Surrogate-model predictions

formula, method, remark, W_sep [J/m²]
I41md TaP(101) on Fm-3m Na2O(111), ML-estimated r2SCAN+rVV10, this method failed a lab check: work of separation, 0.5